Estimates, from a fitted model

Columns: ML-estimated total thermal conductivity [W/(m K)]; ML-estimated modulus of compression [gigapascals]; ML-estimated enthalpy of formation from the elements [eV/atom]; ML-estimated Debye temperature θ_D [kelvins]
Ho₃PO₇ = 1.99 155 -3.64 430
Ba₁₁Cl₃I₄In₃S₁₂ = 0.71 35.8 -2.08 190
LaGeAgS₄ = 0.81 46.5 -1.17 250
Ni₀.₆₄Ti₀.₃₆CoSb = 13.7 137 -0.33 350
LiSe = 1.60 27.5 -1.04 260
BaH2Se2O8 = 1.44 33.2 -1.41 280
Cd0.92Zn0.08Te = 2.84 41.8 -0.51 160
Ho₁.₉₇Ni₀.₀₃O₃ = 7.5 153 -3.89 400
CoMo₃Se₄ = 2.35 65 -0.51 230
BaBiS3 [R-3] = 0.63 41.9 -1.17 220
Tb(RuSb3)4 = 2.24 102 -0.34 260
NiSb₃ = 21.3 88 -0.17 240
Ho₂NiSi₄O₁₂ = 3.47 126 -3.19 540
LiTlBr₂ = 0.458 18.3 -1.30 130
Lu₃Dy₅O₁₂ = 6.2 149 -3.88 380
FeGePSe₄ = 2.29 32.1 -0.30 210